compound  space group  case  method  result
K<sub>7</sub>TlSn<sub>8</sub>Br<sub>8</sub>F<sub>16</sub>  P2<sub>1</sub>/m  -  ML-r²SCAN+rVV10  cohesive energy of the solid 3.80 eV per atom
Zn3As2Se8  P-4n2  -  ML-r2SCAN  absolute value of the hydrostatic piezoelectric modulus d<sub>h</sub> 0.15 pC/N
La<sub>8</sub>CoCu<sub>2</sub>  C2/m  -  ML-r2SCAN  energy width of the spin-wave spectrum 94 meV
BaZn<sub>2</sub>  P6/mmm  -  ML-r2SCAN  absorption cross section per particle volume (C<sub>abs</sub>/V) for a small sphere immersed in water, 700 to 1350 nm 5.14 μm²/μm³
Cs<sub>2</sub>S (101) deposited on MgO (100)  -  -  ML-r²SCAN+rVV10  interface dipole Δ -1.01 eV
Y<sub>2</sub>MgGeO<sub>6</sub>  Pmc2<sub>1</sub>  -  ML-r2SCAN  phonon contribution to the Helmholtz free energy (T = 100 K) 67.1 meV atom⁻¹
Ce<sub>4</sub>ThO<sub>10</sub>  I4/m  -  ML-r²SCAN shifted to the HSE06 gap  refractive index n (λ = 589 nm) 2.46
Fe<sub>3</sub>Au<sub>5</sub>Al  Cmmm  -  ML-r2SCAN  ρ<sub>calc</sub> 14.0 g cm⁻³
Sr<sub>6</sub>In<sub>3</sub>Ni<sub>16</sub>Ag<sub>6</sub>Au  Cm  -  ML-r2SCAN  saturation magnetic polarisation J<sub>s</sub> 0.062 T
CaFeCoP<sub>2</sub>  I-4m2  -  ML-r2SCAN  Fermi-level DOS including spin-orbit effects 0.421 per eV per atom
Zr<sub>4</sub>Ti<sub>8</sub>FeGe<sub>2</sub>Ru<sub>13</sub>  Cm  -  ML-r2SCAN  total DOS at the Fermi energy 0.209 per eV per atom
Ca<sub>2</sub>MgAl  P4/mmm  -  ML-r2SCAN  ρλ product along the best axis 14.0 ×10⁻¹⁶ Ω m²
TiOTaGa  P4mm  -  ML-r2SCAN  volume 13.7 A^3/atom
SrCaMg<sub>10</sub>Si<sub>4</sub>  Pm  -  ML-r2SCAN  elastic stiffness constant C<sub>13</sub> 24 GPa
Ti<sub>6</sub>ZnAl  P4/mmm  -  ML-r2SCAN  perceptual lightness L* 79.1
BaBiMn<sub>3</sub>AlO<sub>7</sub>  Fddd  -  ML-r2SCAN  energy advantage of parallel spin alignment over the best alternative arrangement -88 meV per magnetic atom
TlCaInF<sub>6</sub>  P-31c  -  ML-r²SCAN+rVV10  electron effective mass along c 0.78 mₑ
FeNi<sub>2</sub>RhN  P4/mmm  neutral nitrogen vacancy, N-rich limit  ML-r2SCAN  net moment change 0.47 μB
La<sub>3</sub>Au<sub>4</sub>Ga<sub>7</sub>  C2/m  -  ML-r2SCAN  cohesive energy of the solid 3.93 eV per atom
Mn<sub>13</sub>Pd<sub>2</sub>  P-1  -  ML-r²SCAN+rVV10  volume 14.2 A^3/atom
Na<sub>3</sub>RuH<sub>7</sub>  P4<sub>2</sub>/mnm  -  ML-r2SCAN  Debye temperature from the mean lattice vibrational frequency 1418 K
Li3Ni2RhO6  C2/m  -  ML-r²SCAN+U  saturation magnetic polarisation J<sub>s</sub> 0.207 T
NbV<sub>3</sub>Rh<sub>4</sub>  P4/mmm  -  ML-r2SCAN  elastic stiffness constant C<sub>44</sub> 114.5 GPa
Mn<sub>2</sub>CO<sub>4</sub>  P4<sub>3</sub>22  -  ML-r²SCAN+U  average sound velocity 3.36 km/s